# Values estimated by a neural network (not first-principles results)

barium uranium manganese chloride (Ba2UMn2Cl12) [P21/c] / ML-r2SCAN+rVV10 / hole mass 28.9 m0